Output of a DFT surrogate for possibly hypothetical materials:

We ran ML-r2SCAN, quasi-harmonic to first order on UCrN2 in Pnma and found that its mean linear thermal expansion at 300 K by r2SCAN is 6.9 10⁻⁶/K.

We ran ML-r2SCAN, quasi-harmonic to first order on fcc Sn and found that its mean linear thermal expansion at 300 K by r2SCAN is 21.4 10⁻⁶/K.

We ran ML-r2SCAN, quasi-harmonic to first order on Ba9Dy12SiO29 in P4/nmm and found that its mean linear thermal expansion at 300 K by r2SCAN is 8.9 10⁻⁶/K.

When Sr3YRhSe4S2 in Fmm2 is calculated with ML-r2SCAN, the mean linear thermal expansion at 300 K is 13.4 ppm/K.

When Zr3Sc9Mn2Ni2 in Imm2 is calculated with ML-r2SCAN, quasi-harmonic to first order, the mean linear thermal expansion at 300 K by r2SCAN is 10.2 10⁻⁶/K.

We ran ML-r2SCAN, quasi-harmonic to first order on ZrSiP in P4/nmm and found that its mean linear thermal expansion at 300 K by r2SCAN is 9.2 10⁻⁶/K.

We ran ML-r2SCAN on ErOCl in R-3m and found that its mean linear thermal expansion at 300 K is 13.5 ppm/K.

When Na5Zn4(PO4)4F in I-4 is calculated with ML-r2SCAN, quasi-harmonic to first order, the mean linear thermal expansion at 300 K by r2SCAN is 9.9 10⁻⁶/K.